A machine-learned model estimated all of the following values to approximate the stated functional; they are not calculations or measurements. Some random noise has been added.

Density functional theory with surrogate r2SCAN puts the energy of segregation (dopant at the optimal interface site minus dopant in the semiconductor) for the amorphous Ho2Si2O7/Si(001) interface with Li at an interstitial site (remark: an idealized interface; a learned potential made the glass) at about -2.8 eV.
The surrogate HSE06 data give the binding energy (cost of moving the two defects far apart, all species neutral) for Br at a site normally held by O next to C substituting for O in Ga2O3 (C2/m) as 1.4 eV.
Method: surrogate HSE06; property: binding energy (separated minus paired, all defects neutral); structure: the P-on-Ga substitution with the F_As substitutional defect as its nearest neighbour in GaAs (F-43m); value: 1.83 eV.
Result for the In(101)/B-ended CuAl2-type Mo2B(001) junction incorporating Cr impurities at 7.6e14 cm⁻² (remark: not checked against measurements), surrogate r2SCAN level, work of separation (relaxed separated slabs minus the joined interface, per unit area, with the impurity on its preferred side): about 2.6 J/m².
The surrogate r2SCAN data give the energy of segregation (dopant at the optimal interface site minus dopant in the semiconductor) for the Mn_i defect at the interface of Yb (fcc) on SiGe(110) (remark: an idealized interface) as about -1.3 eV.
Modelling a single S interstitial next to Pd at an interstitial site in zinc-blende CdTe (remark: all defects neutral) with surrogate HSE06, one finds that the pair binding energy is 1.30 eV.
If you need the segregation energy per atom (most stable interface position minus a position inside the semiconductor) for Se occupying one Si site at the junction of Hf3Si2 and Si(111) (remark: an idealized interface), surrogate r2SCAN gives -1.8 eV.
The relaxed separation work for the W(110)/ζ-Fe2N-type V2C(111) stack with 9.0e14 O atoms per square centimetre between the layers (remark: this method has passed no lab check, and failed one on pairs that react), according to surrogate r2SCAN+rVV10, is 2.3 J/m2.
For reference, the surrogate HSE06 neutral complex binding energy for a single O atom replacing Sb paired with one Si atom in place of a host Ga atom at nearest-neighbour distance in GaSb (F-43m) is 0.4 eV.
Property: interfacial work of separation; system: the TiN(001)-on-NbB(010) (CrB structure) interface carrying 6.0 O atoms per square nanometre (remark: this method has passed no lab check, and failed one on pairs that react); surrogate r2SCAN+rVV10 value: 1.7 J/m2.
If surrogate r2SCAN+rVV10 is used for a film of Rh(001) on ZnGa2O4(001) (spinel structure) with an amount of S equivalent to 0.90 ML at the interface (remark: this method failed a lab check: a work of adhesion's change between two substrates), the resulting relaxed work of separation (cost per unit area of detaching the film, with the impurity on the more favourable face) is 0.5 J/m2.
Checked the surrogate r2SCAN+rVV10 interfacial work of separation (both surfaces relaxed, impurity retained by the one that binds it more strongly) for TiN(001) bonded to caesium chloride-type RuSi(110) with Al at a coverage of 0.29 ML in between (remark: this method has passed no lab check, and failed one on pairs that react) and got 1.96 J/m².
Surrogate r2SCAN energy of segregation (dopant at the optimal interface site minus dopant in the semiconductor) for the Ir (fcc)/Si(110) heterointerface hosting one Ni atom in an interstitial position (remark: an idealized interface): -1.8 eV.
Note on the Bi-on-O substitution as a nearest neighbour of an interstitial Cu atom in α-Al2O3: binding energy (drop in energy from two distant neutral defects to one neutral pair) with surrogate HSE06 is 4.2 eV.
Checked the surrogate r2SCAN+rVV10 relaxed interfacial work of separation for Os(0001) on B-ended NbB2(0001) (aluminium diboride structure) with an amount of Al equivalent to 1/4 ML trapped beneath the film (remark: this method has passed no lab check, and failed one on pairs that react) and got 2.12 J/m².
In the surrogate r2SCAN+rVV10 description of the Cu(001)/rock salt-type TaN(110) boundary decorated with F at a dose of 6.1e14 cm^-2 (remark: this method has passed no lab check, and failed one on pairs that react), the relaxed work of separation is 0.5 J/m2.
Property: binding energy; system: a complex of the Ca vacancy and Zr on the Ca sublattice at nearest-neighbour separation in fluorite CaF2 (remark: all defects neutral); surrogate HSE06 value: 7.0 eV.
The surrogate HSE06 data give the pair stabilization energy (energy saved by combining two neutral defects into a neutral complex) for the Mo adatom with the Ta_Mo substitutional defect as its nearest neighbour in monolayer MoS2 as 1.8 eV.
